Predictions of a model fitted to DFT for real and hypothetical materials (not calculations):

Na₂MnAg₂O₄ [P-1] | ML-r2SCAN meta-GGA (remark: without LO-TO splitting) | ω_max(Γ): 641 cm-1